crystal; space group; system; theory; remark; result
junction between InAlP (In content 50%) and GaAs on Si(110); -; -; ML-HSE06 + spin-orbit coupling; this method failed a lab check; conduction band offset of the second layer with respect to the first layer 0.28 eV
monoclinic AsBa4N3Sr4Te2; C2/m, #12; -; ML-r2SCAN+rVV10; -; modulus of rigidity 24.7 GPa
1L Bi2Se3 in contact with RuAl(110); -; -; ML-r2SCAN+rVV10; -; unrelaxed work of separation W_sep 3.25 J/m2
monoclinic Ag5Mo6Ru11; C2/m, #12; -; ML-r²SCAN; -; incompressibility 218 GPa
CaYGe2; Cmcm; (130) surface; ML-r²SCAN; -; specific surface energy 0.78 J/m2
junction between InP and GaAsSb (Sb content 25%) on Hg0.25Mg0.75Se(001); -; -; ML-HSE06 + spin-orbit coupling; this method failed a lab check; conduction band offset of the second layer with respect to the first layer -0.04 eV
(311) tetragonal Al5B2Mg2Ti surface; P4/mbm, #127; -; ML-PBEsol; -; work function φ 4.03 eV
scandium silicon oxide glass (Si/(Sc+Si) = 0.4); -; -; ML-HSE06; a learned potential made the glass; estimated E_gap (incl. tail states) 5.49 eV